Machine-learning estimates, not calculations

| Compound | Space group | System | Method | Remark | Result |
|---|---|---|---|---|---|
| boron nitride | F-43m, No. 216 | defect pair of B-site In and B-site Sc | ML-predicted hybrid DFT (HSE06) | shallow levels aren't counted | donor level (+/0) above Ev 0.64 eV |
| monoclinic gallium sesquioxide | - | defect pair of Ga-site W and a Ga vacancy | ML-hybrid DFT (HSE06) | - | E_bind (> 0 is attractive) for W_Ga^2+ + V_Ga^3- -> (W_Ga–V_Ga)^- 2.77 eV |
| magnesium monoxide | Fm-3m, No. 225 | defect pair of Mg-site In and Mg-site Y | ML-estimated hybrid DFT (HSE06) | - | E_bind (> 0 is attractive) for EF = Ev + Eg/2 -0.47 eV |
| rutile SnO2 | P42/mnm | Li on Sn's site next to Y on Sn's site | ML-hybrid DFT (HSE06) | shallow levels aren't counted | transition level (3-/4-) above Ev 2.69 eV |
| zirconium(IV) oxide | P42/nmc, No. 137 | Mo_i diffusion, tetragonal, charge state +2 | surrogate DFT (r2SCAN) | - | migration barrier 2.14 eV |
| A-type lanthanum sesquioxide | - | defect pair of La-site Cu and La-site Si | ML-predicted hybrid DFT (HSE06) | - | E_bind (> 0 is attractive) for Cu_La^0 + Si_La^+ -> (Cu_La–Si_La)^+ 0.6 eV |
| alpha-quartz silicon(IV) oxide | - | defect pair of Si-site C and O-site Te | ML-predicted hybrid DFT (HSE06) | - | E_bind (> 0 is attractive) for C_Si^2- + Te_O^0 -> (C_Si–Te_O)^2- 2.9 eV |
| corundum (aluminum(III) oxide) | - | defect pair of Al-site Y and interstitial Ni | ML-estimated hybrid DFT (HSE06) | - | E_bind (> 0 is attractive) for Y_Al^0 + Ni_i^3+ -> (Y_Al–Ni_i)^3+ 0.31 eV |
| alpha-calcium difluoride | - | defect pair of Ca-site Ag and Ca-site Si | estimated hybrid DFT (HSE06) | - | E_bind (> 0 is attractive) for Ag_Ca^2- + Si_Ca^2- -> (Ag_Ca–Si_Ca)^4- 0.09 eV |
| 3C-carborundum | F-43m, No. 216 | defect pair of Si-site Be and interstitial F | estimated hybrid DFT (HSE06) | - | E_bind (> 0 is attractive) for neutral defects 3.66 eV |
| cubic Y2O3 | Ia-3 | W on Y's site next to Y on O's site | ML-predicted hybrid DFT (HSE06) | shallow levels aren't counted | triple acceptor level (2-/3-) above Ev 5.61 eV |
| germanium(IV) oxide | P3121, No. 152 | Y_i diffusion, α-quartz, charge state +3 | ML-DFT (r2SCAN) | - | migration barrier 0.59 eV |
| wurtzite zinc monoxide | P63mc, No. 186 | defect pair of Zn-site Ni and interstitial Be | ML-estimated hybrid DFT (HSE06) | - | E_bind (> 0 is attractive) for Ni_Zn^0 + Be_i^2+ + e⁻ -> (Ni_Zn–Be_i)^+ 0.28 eV |
| zinc blende indium monophosphide | F-43m, No. 216 | defect pair of P-site F and P-site Ga | surrogate hybrid DFT (HSE06) | - | E_bind (> 0 is attractive) for F_P^+ + Ga_P^- -> (F_P–Ga_P)^0 1.33 eV |
| C | Fd-3m | O migration by the vacancy mechanism, diamond-cubic, on C's site, paired with a vacancy of C, charge +1 | ML-predicted DFT (r2SCAN) | - | migration barrier 6.32 eV |
| diamond-cubic germanium | Fd-3m, No. 227 | defect pair of a substitutional Bi dopant and a substitutional Se dopant | ML-estimated hybrid DFT (HSE06) | shallow levels aren't counted | double donor level (2+/+) above Ev 0.18 eV |
| monoclinic HfO2 | P21/c | Br on O's site next to a vacancy of O | ML-estimated hybrid DFT (HSE06) | - | E_bind (> 0 is attractive) for Br_O^+ + V_O^0 -> (Br_O–V_O)^+ 0.6 eV |
| CuAu-I ordered InGaAs2 | P-4m2 | N on As's site next to interstitial Fe, an ordered alloy | ML-estimated hybrid DFT (HSE06) | - | E_bind (> 0 is attractive) for N_As^0 + Fe_i^+ -> (N_As–Fe_i)^+ 0.17 eV |
| zinc-blende GaSb | F-43m | Al on Ga's site next to interstitial Cr | estimated hybrid DFT (HSE06) | - | E_bind (> 0 is attractive) for neutral defects 0.14 eV |
| cadmium(II) telluride | F-43m, No. 216 | V_Cd-mediated Mn_Cd diffusion, zinc-blende, charge state -1 | surrogate DFT (r2SCAN) | - | migration barrier 1.44 eV |
| indium gallium zinc oxide | P2/m, No. 10 | defect pair of Ga-site Si and an In vacancy, chemically ordered alloy | ML-hybrid DFT (HSE06) | shallow levels aren't counted | double donor level (2+/+) above Ev 0.03 eV |
| gallium monophosphide | F-43m, No. 216 | V_P-mediated Si_P diffusion, zinc-blende, charge state 0 | estimated DFT (r2SCAN) | - | migration barrier 2.74 eV |
| c-diindium trioxide | - | defect pair of interstitial Na and a native O interstitial | ML-hybrid DFT (HSE06) | shallow levels aren't counted | transition level (+/-) above Ev 2.01 eV |
| wurtzite AlN | P63mc | Hf on Al's site next to Ni on Al's site | estimated hybrid DFT (HSE06) | - | E_bind (> 0 is attractive) for Hf_Al^0 + Ni_Al^- -> (Hf_Al–Ni_Al)^- 1.01 eV |
| zinc monosulfide | F-43m, No. 216 | V_Zn-mediated Al_Zn diffusion, zinc-blende, charge state -1 | ML-DFT (r2SCAN) | - | migration barrier 1.62 eV |
| ZnTe | F-43m | P migration by the interstitial mechanism, zinc-blende, charge -1 | ML-predicted DFT (r2SCAN) | - | migration barrier 0.8 eV |
| hafnium(IV) silicate | I41/amd, No. 141 | defect pair of O-site F and Hf-site In | estimated hybrid DFT (HSE06) | shallow levels aren't counted | transition level (0/2-) above Ev 5.73 eV |
| wurtzite gallium mononitride | P63mc, No. 186 | defect pair of N-site S and interstitial O | ML-hybrid DFT (HSE06) | - | E_bind (> 0 is attractive) for neutral defects 0.73 eV |
| diamond cubic Si | Fd-3m | Ag on Si's site next to interstitial Li | ML-estimated hybrid DFT (HSE06) | shallow levels aren't counted | donor level (+/0) below Ec 0.78 eV |
| SiGe | F-43m | Ta migration by the interstitial mechanism, ordered zinc-blende, charge +3 | estimated DFT (r2SCAN) | - | migration barrier 1.85 eV |
| molybdenite (moly disulfide) | P63/mmc, No. 194 | defect pair of Mo-site Sn and a S vacancy | ML-estimated hybrid DFT (HSE06) | shallow levels aren't counted | double acceptor level (-/2-) above Ev 0.77 eV |
| zinc monoselenide | F-43m, No. 216 | Sr_i diffusion, zinc-blende, charge state +2 | surrogate DFT (r2SCAN) | - | migration barrier 1.23 eV |